Estimated by a model fitted to DFT

Calculations on a complex of Al in place of one Si atom and Bi in place of one Si atom in 3C-SiC with ML-HSE06 yield a binding energy when E_F lies at the conduction band's bottom of 0.45 eV.